{"compound": "Li8Sn3Ge2Se5S6", "space_group": "P42/m", "method": "ML-r2SCAN+rVV10", "estimated Eg [eV]": 1.84}
{"compound": "NaZr2TiAu2S2", "space_group": "R-3m", "method": "ML-r2SCAN", "estimated Eg [eV]": 0.00}